compound  space group  functional  remark  estimated onset above band gap [eV]
CaHfTe3  Pnma  ML-r2SCAN shifted to the HSE06 gap + SOC  -  0.222
Ca16MnBi4P3O4  P2_1/c  ML-r2SCAN shifted to the HSE06 gap  -  0.111
Na3MnF8  C2/c  ML-r2SCAN+U shifted to the HSE06 gap  -  0.083
Tl4Ge3Bi2Se4S7  Pc  ML-r2SCAN+rVV10 shifted to the HSE06 gap  -  0.252
Cs3LiLaGe2Br11  P2_1/c  ML-r2SCAN+rVV10 shifted to the HSE06 gap  -  0.116
KGe2H3W3S15  Pm  ML-r2SCAN+rVV10 shifted to the HSE06 gap  -  0.149
SrY2Si3O10  P-1  ML-r2SCAN+rVV10 shifted to the HSE06 gap  -  0.482
C16H12F3AgO3  P-1  ML-r2SCAN+rVV10 shifted to the HSE06 gap  -  0.090
CaPuF5  C2/c  ML-r2SCAN shifted to the HSE06 gap  -  0.305
K3TmV2O8  P-3m1  ML-r2SCAN shifted to the HSE06 gap  4f levels left out  0.129
CdZn3Se4  P6_3mc  ML-r2SCAN+rVV10 shifted to the HSE06 gap  -  0.063
MoMgCl6  C2/m  ML-r2SCAN+rVV10 shifted to the HSE06 gap  -  0.178